Approximate values: calculated results with some random noise added.

For the (+1/0) thermodynamic transition level above the valence band edge for La replacing Zr next to Si replacing Zr in m-ZrO₂ (remark: the host may rearrange around La_Zr–Si_Zr(+1)), the approximate PBE0 value is 1.1 eV.
[approximate dielectric-dependent hybrid with spin–orbit coupling] The valence band lineup (β-Al₁.₂₅In₀.₅Ga₀.₂₅O₃ measured from β-In₀.₂₅Ga₁.₇₅O₃) for β-Al1.25In0.5Ga0.25O3/β-In0.25Ga1.75O3 on β-In0.25Ga1.75O3(−201) (remark: this method failed a lab check: barrier for holes) is about -0.1 eV.
Note that the approximate r2SCAN E_seg (from bulk Si) for As in place of Ge or Si at the interface of Si on Si0.75Ge0.25(001) (0.83×10¹⁴ per cm²) (remark: the alloy is an ordered stand-in) is about 0.02 eV.
If approximate HSE06 is used for Si replacing As next to an As vacancy defect in cubic BAs (F4̄3m) (remark: Si_As–v_As(0) can rearrange into a lower defect; v_As(0) can rearrange into a lower defect), the resulting binding energy (positive if bound) for neutral defects is about 1.63 eV.
In the approximate HSE06 description of migration of the H interstitial in α-quartz GeO₂ (P3₁21, charge state +1), the migration barrier in all three dimensions is about 0.43 eV.
The approximate HSE06 value of the metastable (+2/+1) thermodynamic transition level below the conduction band edge for P replacing N next to the F interstitial in wurtzite GaN (P6₃mc) is 2.42 eV.
With exchange and correlation described by approximate r2SCAN, the upper limit of the migration energy for three-dimensional diffusion for migration of the Ni interstitial in rhombohedral YOF (R3̄m, charge state 0) is 1.40 eV.
We report the approximate LDA (Quantum ESPRESSO, on a learned potential's structure) ΔE_seg per defect for a (11-23) grain boundary in Ru, second form, with S in hole 2 as -1.98 eV.
Modelling MgSe0.0625Te0.9375/Hg0.1875Cd0.8125Te on CdSe0.1875Te0.8125(110) with approximate HSE06 with spin–orbit coupling, one finds that the conduction band lineup (Hg₀.₁₈₇₅Cd₀.₈₁₂₅Te measured from MgSe₀.₀₆₂₅Te₀.₉₃₇₅) is -1.13 eV.
Q: What is the approximate HSE06 metastable (+2/+1) thermodynamic transition level below the conduction band edge for N replacing O next to the H interstitial in rutile GeO₂? A: about 3.78 eV.
Going by approximate r2SCAN, the upper limit of the migration energy for three-dimensional diffusion for vacancy-mediated N diffusion on the O sublattice in monoclinic ZrO₂ (P2₁/c, charge state -1) should be 2.89 eV.
For reference, the approximate HSE06 binding energy (positive if bound) for neutral defects for Ga on the Zn site next to a Zn vacancy defect in monoclinic InGaZnO₄ (P2/m, ordered arrangement of the alloy atoms) (remark: the host may rearrange around v_Zn(0)) is 2.51 eV.
We consider migration of the H interstitial in hexagonal BN (P6₃/mmc, charge state +1), for which the approximate r2SCAN upper limit of the migration energy for three-dimensional diffusion is about 3.0 eV.
Density functional theory with approximate r2SCAN (Ansatz, unrelaxed) puts the electron SBH shift for substitutional P on Si site 2 (1 Zr and 4 Si neighbors) in layer 2 of the a-Zr₀.₅₀Si₀.₅₀/Si interface (sample 2) at -0.35 eV.
The entry for the N interstitial next to the O interstitial in c-Si records the approximate HSE06 metastable (+1/0) thermodynamic transition level below the conduction band edge as -0.4 eV.
Applied to Be migration by the interstitial mechanism in Sc2O3 (Ia-3, bixbyite, charge +2), approximate HSE06 gives the migration barrier in all three dimensions as about 1.9 eV.
